Surrogate-model predictions

ordered Hf0.5Zr0.5O2 in Pc, #7, Na–Be defect pair (Na_Hf–Be_Zr), ordered alloy
functional: surrogate hybrid DFT (HSE06)
remark: shallow levels aren't counted
transition level above valence band (-2/-3): 1.78 eV

CaF2 in Fm-3m, #225, vacancy–O defect pair (V_F–O_F)
functional: ML-hybrid DFT (HSE06)
binding energy (positive if they attract) (between neutral defects): 4.5 eV

bixbyite In2O3 in Ia-3, #206, Se–Ge defect pair (Se_O–Ge_In)
functional: ML-predicted hybrid DFT (HSE06)
binding energy (positive if they attract) (Ge_In(+1) + Se_O(0) → Ge_In–Se_O(+1)): 0.41 eV

cuprite (Cu2O), Sn–Li defect pair (Sn_Cu–Li_Cu)
functional: estimated hybrid DFT (HSE06)
binding energy (positive if they attract) (between neutral defects): 0.13 eV

beta-Si3N4, Fe–C defect pair (Fe_Si–C_Si)
functional: ML-predicted hybrid DFT (HSE06)
binding energy (positive if they attract) (between neutral defects): 0.72 eV

ceria (CeO2) in Fm-3m, B on Ce's site next to interstitial Co
functional: estimated hybrid DFT (HSE06)
binding energy (positive if they attract) (B_Ce(0) + Co_i(+3) → B_Ce–Co_i(+3)): 1.85 eV

α-Al2O3 in R-3c, #167, F–Na defect pair (F_i–Na_Al)
functional: estimated hybrid DFT (HSE06)
binding energy (positive if they attract) (Na_Al(-2) + F_i(-1) → Na_Al–F_i(-3)): -0.21 eV

tetragonal SrTiO3 in I4/mcm, Al on Sr's site next to interstitial N
functional: ML-hybrid DFT (HSE06)
binding energy (positive if they attract) (Al_Sr(+1) + N_i(-1) → Al_Sr–N_i(0)): 0.69 eV

zinc-blende GaAs in F-43m, #216, vacancy–Ca defect pair (V_Ga–Ca_Ga)
functional: ML-estimated hybrid DFT (HSE06)
remark: shallow levels aren't counted
transition level below conduction band (-2/-3): 0.48 eV

monoclinic ZrO2 in P21/c, #14, W–Ta defect pair (W_Zr–Ta_Zr)
functional: surrogate hybrid DFT (HSE06)
binding energy (positive if they attract) (Fermi level at mid-gap): -0.18 eV

diamond-cubic Ge, vacancy-mediated Sn diffusion on the Ge sublattice, charge state 0
functional: ML-DFT (r2SCAN)
migration barrier: 1.09 eV

MgO in Fm-3m, Br on O's site next to interstitial H
functional: ML-predicted hybrid DFT (HSE06)
binding energy (positive if they attract) (Br_O(+1) + H_i(+1) → Br_O–H_i(+2)): -0.04 eV